Approximate values from a learned model (not first-principles results)

Task: estimate the ML-r2SCAN result for Y2Pd5Al5 in I4mm.
Answer: incompressibility 121 GPa

Task: estimate the ML-r2SCAN result for Sc₄Co₃ReIrOs₂ in Cmcm, no. 63.
Answer: incompressibility 181 GPa